Surrogate-model predictions

With surrogate HSE06, we obtain for La on Hf's site next to Li on Hf's site in monoclinic HfO2 a binding energy (positive if they attract) (La_Hf(0) + Li_Hf(0) → La_Hf–Li_Hf(0)) of 1.52 eV.
With ML-predicted HSE06, we obtain for a nearest-neighbor pair of a N_Si substitution and B in place of one C atom in 3C-SiC a binding energy at E_F = the valence band's top of 1.44 eV.